Neural-network predictions for real and hypothetical materials (not simulated directly):

Calculations on the (10-10) facet of Ni6ZnK (space group P-6m2) with ML-r2SCAN meta-GGA yield a surface energy of 0.95 J/m2.
With ML-r²SCAN and r²SCAN+rVV10, we obtain for CuZn2AlTe4 (space group I-42m) a static dielectric constant of 10.2.
Calculations on Fr2PdTe2 (space group Immm) with ML-r²SCAN+rVV10 yield a hole mass of 0.81 m_e.
Calculations on Li on Mg's site in MgAl2O4 (space group Cmcm) with ML-r²SCAN with HSE06 band edges (remark: further charges may be stable) yield a transition level above valence band (0/-1) of 1.52 eV.
With ML-r²SCAN+rVV10, we obtain for Pb(111) on Pt-ended PtCoO2(0001) (delafossite structure) (remark: this method failed a lab check) a work of separation of 3.52 J/m².
Calculations on the (001) surface of Mg3InN3 (space group P2/m) with ML-r2SCAN meta-GGA yield an ionization energy of 4.08 eV.
With ML-r²SCAN+rVV10, we obtain for K2Ti2GaNO7 (space group C2/c) a formation energy of -2.35 eV/atom.
With ML-r2SCAN meta-GGA, we obtain for TiNb2Ir (space group P42/mmc) a plasma frequency of 3.94 eV.
Calculations on BaCaSn (space group Pnma) with ML-r²SCAN+rVV10 yield a mean lattice thermal conductivity with one isotope of each element at 300 K by the Boltzmann equation in r2SCAN of 1.82 W/(m K).
With ML-HSE06 + SOC, we obtain for an InxAl1−xAs (x = 0.375)/In0.0625Al0.5625Ga0.375As0.4375Sb0.5625 heterostructure, coherently strained to (001)-oriented InP (remark: this method failed a lab check) a hole barrier from the first layer into the second of -0.55 eV.
With ML-r2SCAN meta-GGA, we obtain for a neutral N vacancy in Hf9Sn3N16 (space group P21212) (under nitrogen-rich conditions) a formation energy of 1.13 eV.
With ML-r²SCAN and r²SCAN+rVV10, we obtain for CrRb2F3 (space group P21/m) a static dielectric constant of 6.6.
With ML-r²SCAN+rVV10, we obtain for Mg9Zn12Hg3Se8S16 (space group P-1) (300 K) an isotopically pure lattice thermal conductivity of 2.38 W/(m K).
With ML-r2SCAN meta-GGA, we obtain for Rb2SiTe3 (space group C2/m) an electronic permittivity by r2SCAN of 4.48.
With ML-r2SCAN meta-GGA, we obtain for the (001) facet of NaSbS2 (space group Pnma) an ionization energy of 5.55 eV.
Calculations on O vacancy (V_O) diffusion in Ca2PbO4 (space group P-62m) (ion charge: -2, path: the easiest) with ML-r²SCAN on a learned potential's paths yield a migration barrier of 0.61 eV.
With ML-r2SCAN meta-GGA, we obtain for ZrCo2B2 (space group Pmc21) an estimated band gap of 0.00 eV.
With ML-r²SCAN with hybrid band edges, we obtain for the a-Si0.7Tm0.3O1.85–4H-SiC interface (remark: a learned potential made the glass; this method failed a lab check; 4f levels left out) an electron barrier of 2.05 eV.
With ML-r²SCAN+rVV10, we obtain for Cs3BaGe2Br6F3 (space group P23) a bulk modulus of 17.6 GPa.
With ML-HSE06 on a learned potential's paths, we obtain for Mn vacancy (V_Mn) diffusion in Mn2GaSbO6 (space group R3) (ion charge: 3, path: the easiest) a migration barrier of 1.26 eV.
Calculations on Cu3Mg2SbO6 (space group I-4m2) with ML-r²SCAN+U yield a hole mass of 3.5 m_e.
With ML-r2SCAN meta-GGA, we obtain for Mg3Zr3Mn2ZnTe12 (space group Imma) an estimated band gap of 0.00 eV.
Calculations on O vacancy in Mg2(SbO3)F (space group Pnma) with ML-HSE06 hybrid DFT (remark: further charges may be stable) yield a transition level above valence band (+1/0) of 1.82 eV.
Calculations on the a-Be0.7Si0.3O1.3–Si interface with ML-r²SCAN with hybrid band edges (remark: a learned potential made the glass; this method failed a lab check) yield an electron barrier of 2.59 eV.
Calculations on KRaAmWO6 (space group F-43m) with ML-r2SCAN meta-GGA yield a formation energy of -2.77 eV/atom.
With ML-r²SCAN with HSE06 band edges, we obtain for InGaP2(110) with a TiNi3 overlayer (remark: this method failed a lab check) an electron barrier of 0.77 eV.
With ML-r²SCAN+rVV10, we obtain for amorphous Hf0.38Al0.29Si0.25Ta0.08O1.895 (remark: a learned potential made the glass) a density of 5.87 g/cm³.
Calculations on Li8Ho5TiGa7Si11B (space group F-43m) with ML-r2SCAN meta-GGA yield a shear modulus of 62 GPa.
With ML-r2SCAN meta-GGA, we obtain for the interchange of one Hf atom and one Rh atom in HfZnIr2Rh2Au3 (space group R3m) (charge: 0) an energy to exchange two nearby atoms of 0.49 eV.
With ML-r²SCAN+rVV10, we obtain for Ga3AlTe4 (space group P3m1) a mean electron effective mass of 0.38 m_e.
With ML-r²SCAN+rVV10, we obtain for Cs2NaPbCl5 (space group Cmc21) a formation energy of -1.98 eV/atom.
With ML-r2SCAN meta-GGA, we obtain for the (100) facet of CdBeGe2N4 (space group I-4) an ionization energy of 5.22 eV.